Rough figures, taken from calculations and perturbed at random

crystal; space group; system; theory; remark; result
In0.5Ga0.5As, with In and Ga in alternate (001) planes (the real alloy is mostly random); -; S_As-Si_Ga pair; approximate HSE06; -; binding energy (positive if they attract) (Fermi level at the conduction band's bottom) -0.67 eV
diamond cubic Si; -; nearest-neighbour pair of the Ga_Si substitutional defect and the Al_Si substitutional defect; approximate HSE06; -; neutral binding energy 0.94 eV
wurtzite GaN; P63mc; single N interstitial as a nearest neighbour of a single C atom replacing Ga; approximate HSE06; -; complex binding energy with E_F at the conduction band's bottom 4 eV
monoclinic HfO2; P21/c; complex of Lu on the Hf sublattice and a single Sn atom replacing Hf at nearest-neighbour separation; approximate HSE06; -; fixed-charge binding energy (q = +1) -0.14 eV
α-quartz SiO2; P3221; 1NN complex of the Sn_Si substitutional defect with one F atom in place of a host O atom; approximate HSE06; the host may rearrange around F_O–Sn_Si(-1); binding energy (positive if they attract) (F_O(-1) + Sn_Si(0) → F_O–Sn_Si(-1)) 2.66 eV
2H-AlN; -; first-neighbour pair formed by an extra H atom between lattice sites and C at a site normally held by N; approximate HSE06; -; complex binding energy, C_N(-1) + H_i(+1) → C_N–H_i(0) 2.16 eV
Cu2O; Pn-3m; complex of Na in place of one Cu atom and a Cu vacancy; approximate HSE06; the host may rearrange around v_Cu(0); binding energy of the neutral pair 1.13 eV
bixbyite In2O3; -; Ti at an In site paired with a vacant O site; approximate HSE06; -; charge-neutral pair binding energy -0.63 eV
β-Ga2O3; C2/m; H_i-O_i pair; approximate HSE06; -; association energy for H_i(+1) + O_i(-2) → H_i–O_i(-1) 1.71 eV
4H-SiC; -; extra C atom between lattice sites directly beside one B atom in place of a host C atom; approximate HSE06; B_C–C_i(+1) has rearranged away from the named sites; binding energy (positive if they attract) (Fermi level at mid-gap) 2.98 eV
bulk 2H-WSe2; -; O_Se-Ta_W complex; approximate HSE06; -; E_B (neutral) -0.2 eV
GaSb-I; -; empty Sb lattice site immediately neighbouring the Be_Ga substitutional defect; approximate HSE06; v_Sb can rearrange into a lower defect; binding energy of the +2 complex 0.96 eV